README: all listed values are machine-learned estimates of what the stated method would give and should not be cited as calculations or measurements. Some random noise has been added.

The relaxed work of adhesion obtained with ML-estimated r²SCAN+rVV10 for α-MoB-type MoB(112) covered first with 1.0e15 atoms/cm² of S and then with Cu(001) (remark: this method has passed no lab check, and failed one on pairs that react) is 1.39 J m⁻².
For the relaxed work of adhesion for the Sn(100)/Hf-terminated orthorhombic perovskite-type SrHfO3(101) junction incorporating H at a dose of 6.0e14 cm^-2 (remark: not checked against measurements), the ML-estimated r2SCAN meta-GGA value is 0.3 J m⁻².
Method: ML-estimated HSE06 hybrid DFT; property: complex binding energy (isolated defects minus complex) for neutral defects; structure: Sc on Si's site next to interstitial H in diamond cubic Si (Fd-3m); value: about 2.0 eV.
Using ML-estimated r2SCAN meta-GGA, we find that the interface segregation energy (lowest-energy interface site minus semiconductor bulk site) for the MoSi2 (MoSi2 type)/Ge(110) interface with one Li atom in an interstitial position (remark: an idealized interface) is about -0.9 eV.
Using ML-estimated HSE06 hybrid DFT, we find that the association energy (energy cost of separating the pair) for neutral defects for a vacancy of W next to Pt on W's site in 2H-WSe2 (P63/mmc) is 0.14 eV.
Here the cumulative binding energy for a dopant-vacancy complex of composition SePV in germanium (remark: all defects neutral) is given by ML-estimated HSE06 hybrid DFT as 3.4 eV.
Evaluating the binding energy (positive if they attract) (between neutral defects) for Si on O's site next to interstitial Mo in monoclinic ZrO2 (P21/c) with ML-estimated HSE06 hybrid DFT gives 2.5 eV.
For the impurity-modified work of separation for Mo(110) on Mo-terminated CuAl2-type Mo2B(001) with S impurities at 4.9e14 cm⁻² between them (remark: not checked against measurements), the ML-estimated r2SCAN meta-GGA value is about 2.76 J m⁻².
We consider a vacancy of Ti next to W on Ti's site in anatase TiO2 (I41/amd), for which the ML-estimated HSE06 hybrid DFT E_bind (positive means attraction) for neutral pair from neutral constituents is 2.5 eV.
The ML-estimated HSE06 hybrid DFT prediction for the pairing energy (> 0 is attractive) for neutral defects of a copper-on-zirconium substitution adjacent to a scandium-on-zirconium substitution in baddeleyite (ZrO$_{2}$) is -0.21 eV.
